At the ML-r²SCAN level, ZnZrBa (space group I4mm) shows a plasma frequency ωp of 2.8 eV.

According to ML-r²SCAN, Zn₃HfSc₂ (space group P4/mmm) has a plasma frequency ωp of 3.4 eV.

At the ML-r²SCAN level, Mo₆TiSn₂ (space group P6/mmm) shows a plasma frequency ωp of 4.3 eV.

At the ML-r²SCAN level, Nb3Au5 (space group I4/mmm) shows a plasma frequency ωp of 4.5 eV.

According to ML-r²SCAN, Sc₂GaLa₈ (space group C2/m) has a plasma frequency ωp of 2.2 eV.

At the ML-r²SCAN level, Co5SiP6Pt9Au9 (space group P4/mmm) shows a plasma frequency ωp of 3.2 eV.

At the ML-r2SCAN+rVV10 level, NbTi₂Te₆ (space group Cm) shows a plasma frequency ωp of 2.0 eV.

According to ML-r²SCAN, La₂Al₁₂Ge₅Pd₁₀Pt₄ (space group Amm2) has a plasma frequency ωp of 3.5 eV.

According to ML-r²SCAN, AlCu₃P (space group C2/m) has a plasma frequency ωp of 4.5 eV.

According to ML-r²SCAN, Sn₄Cu₂TiHf (space group P4mm) has a r2SCAN plasma frequency of 4.1 eV.

According to ML-r²SCAN, Ti₇Si (space group Im3̄m) has a r2SCAN plasma frequency of 3.1 eV.

According to ML-r²SCAN, AlHfMn₂ (space group P4/mmm) has a plasma frequency ωp of 4.2 eV.

At the ML-r²SCAN level, Au₄Sr₂Eu (space group Immm) shows a plasma frequency ωp of 3.4 eV.

According to ML-r²SCAN, Sr7Zn3Ga5Sn3Pt4 (space group P-4m2) has a plasma frequency ωp of 3.1 eV.

According to ML-r²SCAN, Pd₁₁NiInZn₃ (space group P6/mmm) has a plasma frequency ωp of 4.1 eV.

At the ML-r²SCAN level, NiPdCa₂Sr (space group P4/mmm) shows a plasma frequency ωp of 3.1 eV.

According to ML-r²SCAN, Sr2Zn4Al3Sb (space group P-4m2) has a plasma frequency ωp of 4.6 eV.

At the ML-r²SCAN level, AlPu₁₀Ge₂Se₇ (space group P1) shows a plasma frequency ωp of 0.8 eV.

According to ML-r²SCAN, RhOs₄Hf₅ (space group P4/mmm) has a plasma frequency ωp of 3.9 eV.

At the ML-r²SCAN level, ScGa6Mo5 (space group Cmmm) shows a plasma frequency ωp of 3.5 eV.

At the ML-r2SCAN, from the Fermi surface level, Ru₂LaSi₂ (space group R3̄) shows a mean plasma frequency of 3.3 eV.

At the ML-r²SCAN level, InScLa₄ (space group C2/m) shows a plasma frequency ωp of 2.7 eV.

At the ML-r2SCAN+U level, CrAg₃F₈ (space group C222) shows a plasma frequency ωp of 0.6 eV.

At the ML-r2SCAN+rVV10 level, Y₃Ba₅Se₈ (space group R3̄m) shows a plasma frequency ωp of 3.6 eV.